Surrogate-model predictions

| compound | method | remark | work of interfacial separation [J m⁻²] |
|---|---|---|---|
| C2 Ni₅Ge₃ (110) on top of F-43m BP (111)A | ML-r²SCAN+rVV10 | this method failed a lab check: work of separation | 3.4 |
| Fm-3m ThGe (100) on top of P6₃/mmc Ru (10-10) | ML-r²SCAN+rVV10 | - | 3.9 |
| Ia-3 In2O3(110) on F-43m BeS(110) | ML-r²SCAN+rVV10 | - | 2.3 |
| Fd-3m LaRh₂ (111) on top of F-43m NiMnSb (111) | ML-r²SCAN+rVV10 | - | 3.1 |
| I4/mcm Ta₅Ge₃ (110) on top of P-3m1 La₂O₂Se (0001) | ML-r²SCAN+rVV10 | this method failed a lab check: work of separation | 2.1 |
| P6₃/mmc Re (0001) on top of Fd-3m Lu₂Ti₂O₇ (110) | ML-r²SCAN+rVV10 | this method failed a lab check: work of separation | 1.2 |
| P212121 Ag2GeO3(010) on P21 Te2O5(001) | ML-r²SCAN+rVV10 | - | 1.1 |
| I4/m Nb₄N₅ (100) on top of P6₃mc CdSe (10-10) | ML-r²SCAN+rVV10 | this method failed a lab check: work of separation | 1.2 |
| R3c BiAlO₃ (11-20) on top of Pnma GaO₂H (100) | ML-r²SCAN+rVV10 | - | 1.6 |
| P6₃/mcm Ta₅N₆ (0001) on top of P6₃/mmc Nb₄AlC₃ (0001) | ML-r²SCAN+rVV10 | - | 2.6 |
| P6₃/mmc Ti₂GaC (0001) on top of Pnma Sr₂Si (100) | ML-r²SCAN+rVV10 | this method failed a lab check: work of separation | 2 |
| P21/c MoO2(010) on R-3 ZnPtF6(01-12) | ML-r²SCAN+rVV10 | this method failed a lab check: work of separation | 1.2 |